formula  method  remark  predicted E_g (Tauc) [eV]
Zr29.4Al4.8O65.9 glass  ML-r²SCAN with HSE06's shift  a learned potential made the glass; this method failed a lab check  5.15
amorphous Nb59Ti30Fe7Co4 oxide  ML-r²SCAN with HSE06's shift  a learned potential made the glass; this method failed a lab check  4.04
amorphous Si50Al39B11 oxide  ML-r²SCAN with HSE06's shift  a learned potential made the glass; this method failed a lab check  6.59
Y30.8Si7.7O61.5 glass  ML-r²SCAN with HSE06's shift  a learned potential made the glass; this method failed a lab check  5.60
silver-germanium-sulfur glass (5 at.% Ag, 33 at.% Ge and 62 at.% S)  ML-r²SCAN with HSE06's shift  a learned potential made the glass; this method failed a lab check  1.92
amorphous Al72P16W7B5 oxide  ML-r²SCAN with HSE06's shift  a learned potential made the glass; this method failed a lab check  4.75
amorphous S16Bi30Se54  ML-r²SCAN with HSE06's shift  a learned potential made the glass; this method failed a lab check  1.48
Nb10.5Si9.8La9.5Bi4.1O66.2 glass  ML-r²SCAN with HSE06's shift  a learned potential made the glass; this method failed a lab check  4.37
Ta15.9In14.6Ge2.6O66.9 glass  ML-r²SCAN with HSE06's shift  a learned potential made the glass; this method failed a lab check  4.23
arsenic-phosphorus-selenium glass (22 at.% As, 40 at.% P and 38 at.% Se)  ML-r²SCAN with HSE06's shift  a learned potential made the glass; this method failed a lab check  1.35
Si20.5Ta11O68.5 glass  ML-r²SCAN with HSE06's shift  a learned potential made the glass; this method failed a lab check  5.27
amorphous Si44Ta32Hf24 oxide  ML-r²SCAN with HSE06's shift  a learned potential made the glass; this method failed a lab check  5.17
Al27.5Si5.4Hf3.4La1.9O61.8 glass  ML-r²SCAN with HSE06's shift  a learned potential made the glass; this method failed a lab check  6.26
amorphous Si63Y37 oxynitride with 19% N  ML-r²SCAN with HSE06's shift  a learned potential made the glass; this method failed a lab check  5.19
germanium-tellurium-selenium glass (34 at.% Ge, 41 at.% Te and 25 at.% Se)  ML-r²SCAN with HSE06's shift  a learned potential made the glass; this method failed a lab check  0.72
amorphous Ta41La31Nb28 oxide  ML-r²SCAN with HSE06's shift  a learned potential made the glass; this method failed a lab check  4.61
Zr21.1La14.7O64.2 glass  ML-r²SCAN with HSE06's shift  a learned potential made the glass; this method failed a lab check  5.20
Al29.9Sr10.4K3O56.7 glass  ML-r²SCAN with HSE06's shift  a learned potential made the glass; this method failed a lab check  5.21
arsenic-tellurium-selenium glass (46 at.% As, 47 at.% Te and 7 at.% Se)  ML-r²SCAN with HSE06's shift  a learned potential made the glass; this method failed a lab check  0.74
amorphous Ge9S59Se26La6  ML-r²SCAN with HSE06's shift  a learned potential made the glass; this method failed a lab check  1.99
Hf15.2La11.6Y5.4Si4O63.8 glass  ML-r²SCAN with HSE06's shift  a learned potential made the glass; this method failed a lab check  5.58
amorphous Si93Hf7 oxynitride with 65% N  ML-r²SCAN with HSE06's shift  a learned potential made the glass; this method failed a lab check  4.18
tin-tellurium-sulfur glass (2 at.% Sn, 19 at.% Te and 79 at.% S)  ML-r²SCAN with HSE06's shift  a learned potential made the glass; this method failed a lab check  1.30
silicon-tellurium-sulfur glass (32 at.% Si, 13 at.% Te and 55 at.% S)  ML-r²SCAN with HSE06's shift  a learned potential made the glass; this method failed a lab check  2.23